Estimates, from a fitted model

ML-estimated band gap [eV]:
Tl0.8Al0.69Ge0.31Se2 is 2.06
Ba0.06Sr0.94ZrO3 is 5.52
AgIn(BSe3)2 is 1.73
La0.28Fe0.038Zr0.002Ga0.68N is 2.45
Sn1.01In0.0094Al0.0006Ga0.01Te is 0.25
Cs2 Ge1 S4 Sr1 is 3.65
Ga2SnTe3 is 0.68
Ge2 Hg3 Na2 Se8 is 2.02